{"formula": "Sm₂GaAu", "sg": "P2₁/m", "case": "(10-1) face", "xc": "an ML model of the study of adsorption in HSE06 (starting from r2SCAN's structures)", "OH adsorption energy (HSE06) [eV]": -1.70}